* BaMgCd3P2O12 (space group P-1): ML-r2SCAN and HSE06 sum of infrared (IR) band intensities 10197 km/mol
* calcium pentafluoroaluminate (space group C2/c): ML-r2SCAN and HSE06 sum of infrared (IR) band intensities 2274 km/mol
* CaTl2O4 (space group Cmcm): ML-r2SCAN sum of infrared (IR) band intensities 5292 km/mol
* Zn7O6S (space group C2): ML-r2SCAN sum of infrared (IR) band intensities 6713 km/mol
* AlIn2FeTe6 (space group C2/c): ML-r2SCAN+rVV10 and r2SCAN sum of infrared (IR) band intensities 2224 km/mol
* SmAu3F12 (space group R-3c): ML-r2SCAN sum of infrared (IR) band intensities 3586 km/mol
* Sc3TlCd8B4O20 (space group Pbam): ML-r2SCAN sum of infrared (IR) band intensities 23884 km/mol
* K2Sr2Th2SeBr18 (space group Cm): ML-r2SCAN+rVV10 and r2SCAN sum of infrared (IR) band intensities 2457 km/mol
* La4Tl9Cu3O24 (space group R-3): ML-r2SCAN sum of infrared (IR) band intensities 25570 km/mol
* Na2AgSb (space group F-43m): ML-r2SCAN sum of infrared (IR) band intensities 744 km/mol
* brownmillerite Sr2MnGaO5: ML-r2SCAN+U and HSE06 sum of infrared (IR) band intensities 6812 km/mol
* Ba2InYO5 (space group Imma): ML-r2SCAN sum of infrared (IR) band intensities 6719 km/mol
* K3Pb2PaO6 (space group P-3m1): ML-r2SCAN sum of infrared (IR) band intensities 8148 km/mol
* Pb3Zn3(ZrO6)(PO4)2 (space group P321): ML-r2SCAN sum of infrared (IR) band intensities 18488 km/mol
* CdIn2F8 (space group C2/m): ML-r2SCAN sum of infrared (IR) band intensities 2488 km/mol
* CoBrCl (space group R-3m): ML-r2SCAN+U+rVV10 and HSE06 sum of infrared (IR) band intensities 328 km/mol
* RbAuH2 (space group R-3c): ML-r2SCAN sum of infrared (IR) band intensities 2366 km/mol
* SnFe2F6 (space group P42/mnm): ML-r2SCAN+U and HSE06 sum of infrared (IR) band intensities 2948 km/mol
* Ga11O15N (space group P2221): ML-r2SCAN sum of infrared (IR) band intensities 18296 km/mol
* PdCrTeO6 (space group P-31c): ML-r2SCAN and HSE06 sum of infrared (IR) band intensities 7087 km/mol
* Ca3MgSe4 (space group P4/mmm): ML-r2SCAN+rVV10 and r2SCAN sum of infrared (IR) band intensities 2702 km/mol
* Ba3PN (space group Pnma): ML-r2SCAN sum of infrared (IR) band intensities 5401 km/mol
* GeV2O5 (space group Cmcm): ML-PBEsol+U sum of infrared (IR) band intensities 7288 km/mol
* ruthenium diselenide (space group Pa-3): ML-r2SCAN sum of infrared (IR) band intensities 948 km/mol
* Zn7Mo6O24 (space group P-1): ML-r2SCAN+U and HSE06 sum of infrared (IR) band intensities 24613 km/mol
* CsPa3O8 (space group F-43m): ML-r2SCAN+rVV10 and r2SCAN sum of infrared (IR) band intensities 15509 km/mol
* RbSnS3 (space group I-43m): ML-r2SCAN+rVV10 and r2SCAN sum of infrared (IR) band intensities 1109 km/mol
* Ag5(PO4)Te (space group P-1): ML-r2SCAN sum of infrared (IR) band intensities 5420 km/mol
* Sr2YZnF9 (space group Pn-3): ML-r2SCAN sum of infrared (IR) band intensities 3303 km/mol
* W3Se4S2 (space group P3m1): ML-r2SCAN+rVV10 and r2SCAN sum of infrared (IR) band intensities 77 km/mol
* calcium titanium sulfide (space group Cc): ML-r2SCAN and HSE06 sum of infrared (IR) band intensities 4926 km/mol
* Y2MoO3(SO3)3 (space group P-1): ML-r2SCAN sum of infrared (IR) band intensities 15141 km/mol